Approximate values from a learned model for known or invented materials

Ni2TiO4 in I-42d, (110) surface by ML-DFT-r2SCAN → ionization potential 6.35 eV
As4Ba3Ga2 in Pnnm, (1 0 0) face by ML-r2SCAN+rVV10 → ionization potential 2.97 eV
CrFe3O11Y2Zr in P-1, (1 -1 1) face by ML-DFT-r2SCAN → ionization potential 5.06 eV
As2Ca2LaO12Tc in I41/amd, (1 0 0) face by ML-DFT-r2SCAN → ionization potential 7.32 eV
MnO3ScZn in R3m, (11-20) face by ML-DFT-r2SCAN → ionization potential 3.92 eV
BeCu2S4Si in Pmn21, (0 1 2) face by ML-DFT-r2SCAN → ionization potential 5.31 eV
BeSe2Zn in P-4m2, (1 1 2) face by ML-DFT-r2SCAN → ionization potential 6.11 eV
Na6MgF8 in Fm-3m, (110) surface by ML-DFT-r2SCAN → ionization potential 7.00 eV
K3PS3Se in Cmc21, (0 1 0) face by ML-DFT-r2SCAN → ionization potential 4.12 eV
Cr2K2S6Ti in C2/m, (1 0 1) face by ML-DFT-r2SCAN → ionization potential 4.72 eV
LaPaN2Te in I4mm, (001) surface by ML-DFT-r2SCAN → ionization potential 5.93 eV
HfMn2Se4 in C2/m, (1 0 0) face by ML-r2SCAN+rVV10 → ionization potential 4.90 eV
AgO8S2Se in C2/m, (1 3 1) face by ML-r2SCAN+rVV10 → ionization potential 7.42 eV
Ba3Ca3O8Zn2 in P42/mnm, (1 0 0) face by ML-DFT-r2SCAN → ionization potential 3.78 eV
Hf2O7Sc2 in P-1, (0 1 0) face by ML-DFT-r2SCAN → ionization potential 6.77 eV
Cd7Mg8O16Sr in R3, (0001) face by ML-r2SCAN+U → ionization potential 4.57 eV
Eu3SrHO5 in Cmc21, (221) surface by ML-DFT-r2SCAN → ionization potential 3.36 eV
AuGeRbS4 in P42/mnm, (0 0 1) face by ML-DFT-r2SCAN → ionization potential 4.68 eV
Sr2CaMoS6 in P21/c, (111) surface by ML-DFT-r2SCAN → ionization potential 5.52 eV
Al4Li3S12Y3 in R3, (11-20) face by ML-DFT-r2SCAN → ionization potential 6.11 eV
Ni7PdGa16Se32 in C2/m, (001) surface by ML-r2SCAN+rVV10 → ionization potential 4.44 eV
B2O4Sr in P21/m, (0 1 0) face by ML-r2SCAN+rVV10 → ionization potential 5.99 eV
Cd2TeS in P3m1, (10-11) surface by ML-r2SCAN+rVV10 → ionization potential 5.62 eV
ClLaNaO5TiY in P4/nmm, (0 0 1) face by ML-r2SCAN+rVV10 → ionization potential 6.85 eV